Surrogate-model predictions

Q: What does ML-predicted HSE06 hybrid DFT give for Al on W's site next to interstitial K in 2H-WSe2 in P63/mmc (remark: shallow levels aren't counted)?
A: The (-/2-) thermodynamic transition level below the conduction band edge is 0.83 eV.